The following values are all machine-learning estimates of the named functional's results, rather than calculations or measurements. Some random noise has been added.

Checked the ML-predicted r²SCAN+rVV10 film-substrate work of separation (including relaxation, with the impurity remaining on the surface where it is more stable) for rutile-type SnO2(110) covered first with a sheet density of 1.2e15 H atoms per cm² and then with Ru(0001) (remark: this method failed a lab check: a work of adhesion's change between two substrates) and got about 1.3 J m⁻².
ML-predicted r²SCAN+rVV10 relaxed work of separation for Ta(110) in contact with rock salt-type HfC(001) across an interface containing F at 10.3 atoms per nm² (remark: this method has passed no lab check, and failed one on pairs that react): 0.7 J m⁻².
In the ML-predicted r²SCAN+rVV10 description of the interface between CoAl(110) and B-terminated aluminium diboride-type ScB2(0001) containing S at a coverage of 3/4 ML (remark: this method has passed no lab check, and failed one on pairs that react), the relaxed separation energy per unit area is 2.72 J m⁻².
The predicted separation energy per unit area (after relaxation, impurity kept on the side that minimizes the energy) for matlockite-type LaOBr(001) covered first with 10.7 atoms of H per square nanometre and then with Cr(110) (remark: not checked against measurements), using ML-predicted DFT (r2SCAN), is 0.08 J m⁻².
For the Al(111)/HfO2(101) (tetragonal zirconia type) interface after the addition of S impurities at 1.1e15 cm⁻² (remark: this method failed a lab check: a work of adhesion's change between two substrates), the work of separation at the ML-predicted r²SCAN+rVV10 level of theory is 0.86 J m⁻².
Note that the ML-predicted DFT (r2SCAN) relaxed separation work (lower of the values for leaving the impurity on the film or on the substrate) for Pt(111) in contact with rhombohedral oxyfluoride-type YOF(0001) across an interface containing an amount of C equivalent to 1/3 ML (remark: not checked against measurements) is 0.13 J m⁻².
ML-predicted DFT (r2SCAN) puts the relaxed interfacial work of separation for In(101) on SiO2(101) (α-cristobalite type) with 3.7e14 F atoms per square centimetre between them (remark: not checked against measurements) at about 0.3 J m⁻².
Applied to the La(001)/A-type sesquioxide-type La2O3(0001) stack with 3.7 atoms/nm² of C between the layers (remark: not checked against measurements), ML-predicted DFT (r2SCAN) gives the relaxed work of adhesion as 1.4 J m⁻².
Checked the ML-predicted DFT (r2SCAN) work of adhesion (energy per area to part the interface into relaxed surfaces, leaving the impurity where the energy is lower) for rutile-type SnO2(110) covered first with 9.3e14 F atoms per square centimetre and then with Ag(001) (remark: not checked against measurements) and got 1.2 J m⁻².
If ML-predicted r²SCAN+rVV10 is used for a film of TiN(001) on anti-CdI2-type Ta2C(01-12) with 7.4e14 atoms/cm² of Mg at the interface (remark: this method has passed no lab check, and failed one on pairs that react), the resulting relaxed film-substrate work of separation is 1.4 J m⁻².
Density functional theory with ML-predicted DFT (r2SCAN) puts the film-substrate work of separation (including relaxation, with the impurity remaining on the surface where it is more stable) for Nb(110) on anti-rutile-type Ti2N(111) with 2.3 C atoms per square nanometre where the two meet (remark: not checked against measurements) at 3.59 J m⁻².
If you need the relaxed interfacial work of separation for the Mo(110)/C-terminated ζ-Fe2N-type W2C(110) junction incorporating 11.3 atoms of Cl per square nanometre (remark: not checked against measurements), ML-predicted DFT (r2SCAN) gives 0.79 J m⁻².
This section concerns the Ce(111)/rock salt-type ZrC(001) junction incorporating 5.4 atoms/nm² of Ti (remark: not checked against measurements), whose work of separation in ML-predicted DFT (r2SCAN) is about 2.57 J m⁻².
The predicted relaxed adhesion energy (work per area to split the interface, minimized over which surface keeps the impurity) for the interface between Ga(010) and TiO2(110) (rutile type) containing 2.6 Cl atoms per square nanometre (remark: this method failed a lab check: a work of adhesion's change between two substrates), using ML-predicted r²SCAN+rVV10, is about 0.77 J m⁻².
Applied to Pt(001) deposited over 3.6e14 F atoms per square centimetre on monoclinic tungsten trioxide-type WO3(010) (remark: this method failed a lab check: a work of adhesion's change between two substrates), ML-predicted r²SCAN+rVV10 gives the relaxed work of separation (impurity left on the energetically preferred surface) as 1.12 J m⁻².
The relaxed adhesion energy (work per area to split the interface, minimized over which surface keeps the impurity) for Fe2P-type Pd2Si(10-11) coated with Ta(110), with P at 0.55 monolayer coverage at the boundary (remark: this method has passed no lab check, and failed one on pairs that react), according to ML-predicted r²SCAN+rVV10, is 2.0 J m⁻².
ML-predicted r²SCAN+rVV10 relaxed separation work (lower of the values for leaving the impurity on the film or on the substrate) for a layer of Sn(100) on a substrate of rock salt-type VC(001) with 7.8 atoms of P per square nanometre sandwiched between them (remark: this method has passed no lab check, and failed one on pairs that react): 0.62 J m⁻².
